an YAgSe2(11-1) slab (P21/c, no. 14) was studied in ML-r2SCAN meta-GGA, where its specific surface energy equals 0.5 J/m².
Within ML-DFT (PBEsol), Na6CeHg2F16 (P-42m, no. 111) is found to have a bulk modulus B of 41 GPa.
C9H18ClN (P21, no. 4) was studied in ML-r2SCAN+rVV10, where its effective mass of a hole (m*_h) equals 12 m₀.
A F substitutional on O (F_O) in CaZn3O4 (Cm, no. 8) (in the growth environment that most promotes this defect) was studied in ML-r2SCAN with HSE06 band edges (remark: further charges may be stable), where its ΔH_f (E_F = E_VBM + E_g/2) equals -0.9 eV.
Interstitial H in CdTe (F-43m) was studied in an ML model of the study of a defect (r2SCAN, against HSE06's band edges) (remark: further charges may be stable), where its defect formation energy E_f (E_F at midgap, most favorable chemical potentials) equals 1.9 eV.
a BaAl2P2(100) slab (P21/c, no. 14) was studied in ML-r2SCAN meta-GGA, where its ionization energy equals 2.8 eV.
Within ML-HSE06 + SOC, In0.0625Al0.9375As0.5625P0.4375/AlxGa1−xAs (x = 0.75), strained to AlAs (001) (remark: this method failed a lab check) is found to have a valence band step from Al0.75Ga0.25As to In0.0625Al0.9375As0.5625P0.4375 of -0.3 eV.
rhombohedral CdCN2 (01-12) grown on cubic AlP (100) was studied in ML-r2SCAN+rVV10 with HSE06 band edges, where its valence band step from AlP to CdCN2 equals -0.8 eV.